Formula & Symmetry & Case & Method & Remark & Result \\
\hline
K2NaTmCl6 & Fm-3m & - & ML-r²SCAN+rVV10 & - & incompressibility 25.9 GPa \\
Co2Rh & C2/m & (201) surface & ML-DFT (r2SCAN) & - & WF 4.76 eV \\
Bi$_3$S$_6$Sb & P2$_1$ & - & ML-r²SCAN+rVV10 & - & hole effective mass 1.46 m0 \\
Ba3SnTe5 & I4/mcm & Te on Sn's site & ML-hybrid DFT (HSE06) & further charges may be stable & transition level ε(0/−1) measured from the VBM 0.70 eV \\
GaAs/GaAs$_{0.6875}$P$_{0.3125}$ on a (001) In$_{0.205}$Ga$_{0.795}$As substrate & - & - & ML-HSE06+SOC & this method failed a lab check & conduction band step from GaAs to GaAs$_{0.6875}$P$_{0.3125}$ 0.17 eV \\
As$_8$B$_9$Ge$_4$N$_9$Si$_4$ & P3m1 & - & ML-r²SCANh & - & estimated electronic band gap 1.75 eV \\
Ag$_2$Mn$_3$O$_{12}$V$_3$ & C2/c & - & ML-r²SCAN+U & without LO-TO splitting & highest optical phonon frequency at Γ 877 1/cm \\
Ru7Si3 & P63mc & (21-31) surface & ML-DFT (r2SCAN) & - & surface energy per unit area 2.39 J m⁻² \\
MgB$_7$ (magnesium heptaboride) & Imma & silicon substitutional on boron & ML-r²SCAN with HSE06 band edges & further charges may be stable & transition level ε(+1/0) measured from the VBM 2.11 eV \\
RePd2Sn4 & I41/amd & - & ML-revTPSS & - & estimated electronic band gap 0.00 eV \\
V$_3$Ir–β-Ga$_2$O$_3$ (100) interface & - & - & ML-r²SCAN with HSE06 band edges & this method failed a lab check & n-type SBH 0.27 eV \\
AgAsIn$_2$S$_2$ & I$\bar{4}$m2 & aluminum interstitial, under the most favorable growth conditions for the defect & ML-r²SCAN+rVV10 with HSE06 band edges & further charges may be stable & defect formation energy with E$_F$ halfway between the VBM and CBM 2.29 eV \\